Estimates only: a machine-learned model predicted what each named method would give, and no value below is a calculation or measurement. Some random noise has been added.

The surrogate r2SCAN+rVV10 number for the relaxed work of separation of the CoAl(110)/Ta-ended TaN(10-11) (tungsten carbide structure) junction incorporating O at 0.56 monolayer coverage (remark: this method has passed no lab check, and failed one on pairs that react) is about 1.2 J/m2.
If surrogate HSE06 is used for Pd at an interstitial site and one Re atom in place of a host Sn atom on neighbouring sites in SnO2, the resulting neutral complex binding energy is 1.8 eV.
Surrogate HSE06 interstitial trapping energy (energy before capture minus energy after, neutral charge states throughout) for Zr at an interstitial site bound to the Ge2V cluster in Si (Fd-3m): 3.1 eV.
Surrogate r2SCAN+rVV10 relaxed work of separation (impurity left on the energetically preferred surface) for the Sn(100)/TaN(11-20) (ε-TaN structure) stack with O at an areal density of 10.5 nm^-2 between the layers (remark: this method has passed no lab check, and failed one on pairs that react): 1.1 J/m².
We consider a defect pair in SiGe, ordered as zinc blende (the real alloy is random) with the H-on-Si substitution next to a single F interstitial, for which the surrogate HSE06 pair stabilization energy (energy saved by combining two neutral defects into a neutral complex) is about 1.1 eV.
Property: relaxed separation work (lower of the values for leaving the impurity on the film or on the substrate); system: an overlayer of Cu(001) on CrB-type TaB(111) with Si at an areal density of 11.7 nm^-2 at the buried interface (remark: this method has passed no lab check, and failed one on pairs that react); surrogate r2SCAN+rVV10 value: about 2.89 J/m².
As for a pair of adjacent defects in Si comprising the Nb interstitial and Ru at an interstitial site, the binding energy (cost of moving the two defects far apart, all species neutral) with surrogate HSE06 comes out at 1.18 eV.
Within surrogate HSE06, the association energy (energy released on pairing, with all species neutral) for interstitial Mo directly beside the Te-on-As substitution in AlAs (F-43m) comes to 0.1 eV.
If you need the relaxed separation energy per unit area for the interface between Pt(001) and HfSiO4(100) (zircon structure) containing O at 2.6 atoms per nm² (remark: not checked against measurements), surrogate r2SCAN gives about 0.8 J/m².
Within surrogate HSE06, the incremental binding energy (separate cluster and interstitial minus the combined complex, all neutral) for the Be2V cluster in Si (Fd-3m) after capturing the Ti interstitial comes to about 2.6 eV.
In this work, the defect-pair binding energy for La2O3 (P-3m1) containing the vanadium-on-La substitution and N occupying one O site as nearest neighbours (remark: all defects neutral) at the surrogate HSE06 level is about 4.4 eV.
Modelling the Pd(111)/α-cristobalite-type SiO2(101) boundary decorated with 0.58 ML of B (remark: not checked against measurements) with surrogate r2SCAN, one finds that the film-substrate work of separation (including relaxation, with the impurity remaining on the surface where it is more stable) is 0.1 J/m2.
